Estimates for ideal, clean interfaces

Ti2AlN(0001) covered by Sr(10-11) was studied in ML-predicted r²SCAN+rVV10, where its interface separation energy equals 1.9 J m⁻².

Within ML-predicted r²SCAN+rVV10, Pt(100) covered by Cu2GeTe3(121) is found to have an interface separation energy of 2.9 J m⁻².

Within ML-predicted r²SCAN+rVV10, V3B4(110) covered by V2B3(010) is found to have an interface separation energy of 5.4 J m⁻².

LaInO3(001) covered by MgAl2O4(110) was studied in ML-predicted r²SCAN+rVV10, where its interface separation energy equals 2.5 J m⁻².

Within ML-predicted r²SCAN+rVV10, Ti2O(01-11) covered by Ir3Si4(100) is found to have an interface separation energy of 3.4 J m⁻².

TaS2(0001) covered by NiAl(110) was studied in ML-predicted r²SCAN+rVV10, where its interface separation energy equals 1.4 J m⁻².

Within ML-predicted r²SCAN+rVV10, Nb3Ge(111) covered by LiGa(111) is found to have an interface separation energy of 2.5 J m⁻².

TiO(001) covered by Au(110) was studied in ML-predicted r²SCAN+rVV10, where its interface separation energy equals 2.6 J m⁻².

Within ML-predicted r²SCAN+rVV10, ZrSe2(0001) covered by Bi4Se3(0001) (remark: this method failed a lab check: work of separation) is found to have an interface separation energy of 0.3 J m⁻².

Within ML-predicted r²SCAN+rVV10, SiGe(110) covered by TlF(100) is found to have an interface separation energy of 0.4 J m⁻².

a film of Ce(111) on Ta-terminated Ta2AlC(0001) (211 MAX structure) was studied in ML-predicted r²SCAN+rVV10 (remark: this method has passed no lab check, and failed one on pairs that react), where its work of interfacial separation per unit area equals 3.6 J m⁻².

SrSe(100) covered by SrMg2N2(0001) was studied in ML-predicted r²SCAN+rVV10, where its interface separation energy equals 0.6 J m⁻².

InGaAs2(100) [zincblende (110)] covered by rhombohedral Al2O3(0001) was studied in ML-predicted r²SCAN+rVV10, where its interface separation energy equals 0.8 J m⁻².

Na(110) covered by CoSi(110) was studied in ML-predicted r²SCAN+rVV10, where its interface separation energy equals 1.5 J m⁻².

Pnma LaGaO3(100) on Pnma CaSnO3(100) was studied in ML-predicted r²SCAN+rVV10, where its interface separation energy equals 3.2 J m⁻².

Fm-3m Co(111) on I4/mcm CuAl2(211) was studied in ML-predicted r²SCAN+rVV10, where its interface separation energy equals 3.6 J m⁻².

P-6m2 MoC(10-10) on P63/mmc Ru(10-10) was studied in ML-predicted r²SCAN+rVV10, where its interface separation energy equals 5.6 J m⁻².

Within ML-predicted r²SCAN+rVV10, CsCl(110) covered by LaZn(100) (remark: this method failed a lab check: work of separation) is found to have an interface separation energy of 0.4 J m⁻².

Within ML-predicted r²SCAN+rVV10, Co2FeSi(110) covered by TaC(100) is found to have an interface separation energy of 3 J m⁻².

Within ML-predicted r²SCAN+rVV10, Fm-3m Rh(110) on Fddd Sc2Se3(001) (remark: this method failed a lab check: work of separation) is found to have an interface separation energy of 2.2 J m⁻².

I4/mmm MoSi2(110) on P42/mnm IrO2(100) was studied in ML-predicted r²SCAN+rVV10, where its interface separation energy equals 3.2 J m⁻².

Nb5Se4(110) covered by Rh(110) was studied in ML-predicted r²SCAN+rVV10, where its interface separation energy equals 2.7 J m⁻².

Within ML-predicted r²SCAN+rVV10, Fm-3m Cu(110) on Pnma NiGe(101) is found to have an interface separation energy of 3.2 J m⁻².

Within ML-predicted r²SCAN+rVV10, MgAl2C2(0001) covered by ScAl3(111) (remark: this method failed a lab check: work of separation) is found to have an interface separation energy of 1.7 J m⁻².